Output of a DFT surrogate for real and hypothetical materials.

crystalline NbAlN$_{2}$/a-ZrO$_{2}$ by ML-DFT (r2SCAN) (remark: a learned potential made the glass; this method failed a lab check) → metal gate effective work function 3.84 eV
NiPd2Cu (space group Fm-3m), (311) surface by ML-DFT (r2SCAN) → work function 4.60 eV
HfInSrON glass (31.3 at.% Hf, 6.8 at.% In, 2 at.% Sr, 29.9 at.% O and 29.9 at.% N) by ML-DFT (r2SCAN) (remark: a learned potential made the glass) → static relative permittivity 23.3
monoclinic Bi$_{4}$As$_{4}$O$_{11}$S (space group Pc) by ML-DFT (r2SCAN) → ion-clamped dielectric constant 5.35
Al$_{0.6875}$Ga$_{0.3125}$As$_{0.375}$Sb$_{0.625}$–In$_{0.9375}$Al$_{0.0625}$As$_{0.5}$P$_{0.5}$ heterointerface on a (001) In$_{0.75}$Al$_{0.25}$As substrate by ML-HSE06 + SOC (remark: this method failed a lab check) → valence band step from In$_{0.9375}$Al$_{0.0625}$As$_{0.5}$P$_{0.5}$ to Al$_{0.6875}$Ga$_{0.3125}$As$_{0.375}$Sb$_{0.625}$ 0.39 eV
Ca26AlSbSe26 (space group F-43m), (110) surface by ML-DFT (r2SCAN) → ionisation energy 4.08 eV
orthorhombic Ag$_{2}$Zr(TeO$_{3}$)$_{2}$F$_{2}$ (space group Cmce), point defect V$_\text{O}$ by ML-r2SCAN with HSE06 band edges (remark: further charges may be stable) → E(+/0) - E$_{VBM}$ 1.69 eV
rhombohedral Ca$_{7}$La$_{2}$Ni$_{6}$Sb$_{4}$Pd$_{2}$ (space group R3m) by ML-r2SCAN+rVV10 → formation energy from the elements -0.70 eV per atom
monoclinic Ca$_{2}$Rh$_{2}$Si (space group C2/c) by ML-DFT (r2SCAN) → shear modulus G 33.8 GPa
amorphous Ca57Al43 oxide by ML-r2SCAN with HSE06's shift (remark: a learned potential made the glass; this method failed a lab check) → estimated band gap energy by the Tauc method 5.09 eV
baryte-structured BaSO$_{4}$(001) covered by Pb(111) by ML-r2SCAN+rVV10 with HSE06 band edges → E$_{c}$ − E$_{F}$ at the interface 3.93 eV
hexagonal Zr$_{3}$Hf$_{2}$IrGa$_{3}$ (space group P$\bar{6}$2m) by ML-DFT (r2SCAN) → shear modulus G 73 GPa
Al0.375Ga0.625Sb/Zn0.375Cd0.625S on MgS(110) by ML-HSE06 + SOC (remark: this method failed a lab check) → conduction band step from Al$_{0.375}$Ga$_{0.625}$Sb to Zn$_{0.375}$Cd$_{0.625}$S -0.28 eV
tetragonal CdGeP$_{2}$ (space group I$\bar{4}$2d), point defect B$_\text{P}$ by ML-hybrid DFT (HSE06) (remark: further charges may be stable) → E(0/-) - E$_{VBM}$ 0.40 eV
monoclinic SrCa$_{4}$Te$_{5}$ (space group C2/m) by ML-r2SCAN and r2SCAN+rVV10 → static ε$_{r}$ 11.1
orthorhombic Sc$_{6}$Al$_{3}$H$_{6}$Os$_{9}$Rh$_{2}$ (space group Cmmm) by ML-DFT (r2SCAN) → room-temperature resistivity 33.0 uOhm cm
K2InF5 (space group Immm) by ML-hybrid DFT (HSE06) → estimated band gap E$_{g}$ 6.94 eV
cubic Sn$_{6}$SiO$_{8}$ (space group F$\bar{4}$3m) by ML-DFT (r2SCAN) → shear modulus G 22.6 GPa
trigonal Sr$_{5}$Sb$_{4}$O$_{15}$ (space group P$\bar{3}$m1), O vacancy (V$_\text{O}$) diffusion, ion charge: -2, path: the easiest by ML-HSE06 on a learned potential's paths → activation energy for migration 0.77 eV
NaAsP2O7 (space group P1), (001) surface by ML-DFT (r2SCAN) → ionisation energy 7.36 eV
tetragonal ScMg$_{2}$ (space group P4/nmm), (001) face by an ML model of the study of adsorption in HSE06 (starting from r2SCAN's structures) → OH adsorption energy (HSE06) -1.57 eV
tetragonal CsLi$_{2}$MgAu$_{2}$Br$_{11}$ (space group I4/mmm) by ML-hybrid DFT (HSE06) → estimated band gap E$_{g}$ 1.99 eV
tetragonal Ta$_{2}$Ge (space group P4$_{2}$/m), Ge–Ta exchange defect, charge: 0 by ML-DFT (r2SCAN) → total energy change on exchanging the positions of two nearby atoms 3.91 eV
orthorhombic BiZnInS$_{4}$ (space group Imma), point defect In$_\text{Bi}$, in the growth environment that most promotes this defect by ML-r2SCAN+rVV10 with HSE06 band edges (remark: further charges may be stable) → formation energy with the Fermi level at midgap -0.10 eV
Fm$\bar{3}$m BaF$_{2}$(111)/Fm$\bar{3}$m ThP(100), fit 2 by ML-r2SCAN+rVV10 (remark: this method failed a lab check) → work of separation 0.84 J m⁻²
Eu9TaV2Sb9O3 (space group P4/m) by ML-hybrid DFT (HSE06) → estimated band gap E$_{g}$ 0.00 eV
orthorhombic SrBiO$_{2}$I (space group Cmcm), point defect Y$_\text{Sr}$ by ML-r2SCAN with HSE06 band edges (remark: further charges may be stable) → E(+/0) - E$_{VBM}$ 3.43 eV
Mg2BeGe4MoN8 (space group P63mc) by ML-HSE06 with spin-orbit coupling where it matters, averaged at 300 K, over all directions → avg. m$_{h}$* at the HSE06 level 1.14 m0
monoclinic V$_{3}$FeAs$_{4}$ (space group Pm), (10$\bar{1}$) face by ML-r2SCAN+rVV10 → work function 4.82 eV
NiSi$_{2}$/diamond(110) by ML-DFT (r2SCAN) → interface energy per unit area 3.53 J m⁻²
NbReCo (space group Imma) by ML-DFT (r2SCAN) → Drude plasma frequency 3.17 eV
BaSnO$_{3}$–K$_{x}$Na$_{1-x}$SbO$_{3}$ (x = 0.5) heterointerface on a (001) K$_{0.5}$Ag$_{0.5}$TaO$_{3}$ substrate by an ML model of a dielectric-dependent hybrid + SOC (remark: this method failed a lab check) → valence band step from K$_{0.5}$Na$_{0.5}$SbO$_{3}$ to BaSnO$_{3}$ -0.02 eV